According to ML-r²SCAN+rVV10, GaK3Fr2Sb2Cl18 [C2/m] has an estimated band gap of 1.89 eV.

At the ML-r²SCAN+rVV10 level, P63mc CdSe(11-20) covered by Fm-3m GdSb(100) (remark: this method failed a lab check) shows a work of separation of 0.67 J/m².

According to ML-r²SCAN, FeMnHoCP [C2/m] has a formation energy of -0.61 eV/atom.

According to ML-r²SCAN+rVV10, CaPdFe [I41md] has a formation energy of -0.24 eV/atom.

According to ML-RPBE, the (102) face of Pb4Au4Rb [P42/nmc] has an adsorption energy of H by RPBE of 0.24 eV.

According to ML-r²SCAN, the (0001) face of RbSbTeO6 [P312] has a surface energy of 0.38 J/m2.

According to ML-r²SCAN, a neutral niobium vacancy (V_Nb) in NbSb [P-6m2] (niobium chemical potential at its upper limit) has a formation energy of 2.51 eV.

According to ML-r²SCAN, Ba5Ge5N2 [P3] has an estimated band gap of 0.04 eV.

According to ML-r²SCAN with HSE06's shift, amorphous Si54B26Ta20 oxide (remark: a learned potential made the glass; this method failed a lab check) has an estimated Tauc gap of 5.48 eV.

According to ML-HSE06, a-Ga21As12Te33Se34 (remark: a learned potential made the glass) has an estimated gap without tail states of 1.63 eV.

According to ML-r²SCAN+rVV10, GaMnAg2Se4 [I-4] has a formation energy of -0.46 eV/atom.

According to ML-vdW-DF3-opt2, HfCTe3 [R-3] has a formation energy of -0.29 eV/atom.

At the ML-r²SCAN level, the WB2/Si(110) interface shows an interface energy of 1.50 J/m².

At the ML-r²SCAN level, amorphous 88.6SiO2-8.1Al2O3-3.2SrO (mol%) (remark: a learned potential made the glass) shows a formation energy of -2.96 eV/atom.

According to ML-r²SCAN, Ru2Ca3O7 [Ccce] has a formation energy of -2.23 eV/atom.

According to ML-HSE06 on a learned potential's paths, migration of the silver interstitial in AgTbHgO3 [Cmcm] (ion charge: 1, path: the easiest) has a migration barrier of 0.30 eV.

According to ML-r²SCAN with HSE06 band edges, a silicon-on-vanadium substitution (Si_V) in V2Ca2O7 [C2/m] (remark: further charges may be stable) has a transition level above valence band (0/-1) of 1.59 eV.

At the ML-DD-RSH-CAM level, an oxygen-on-phosphorus substitution (O_P) in Al2AsP [I-42d] (remark: further charges may be stable) shows a transition level above valence band (+1/0) of 1.61 eV.

At the ML-r²SCAN+rVV10 with HSE06 band edges level, Na(110) on SiO2(101) (α-cristobalite structure) shows an electron barrier of 2.02 eV.

At the ML-DD-RSH-CAM level, interstitial zirconium (Zr_i) in ZrCa2O4 [Pbam] (remark: further charges may be stable) shows a transition level above valence band (+1/0) of 6.18 eV.

At the ML-r²SCAN with HSE06 band edges level, the ReSi/CdSe(10-10) interface (remark: this method failed a lab check) shows an electron barrier of -0.02 eV.

According to ML-r²SCAN+rVV10, BaSb2S4 [P1] has a hole mass of 1.57 m_e.

At the ML-HSE06+SOC level, GaP/Al0.375Ga0.625As on InP(001) (remark: this method failed a lab check) shows an electron barrier from the first layer into the second of 0.22 eV.

At the ML-r²SCAN+rVV10 level, the interface between Rh(111) and TaC(110) (remark: this method failed a lab check) shows a work of separation of 5.14 J/m².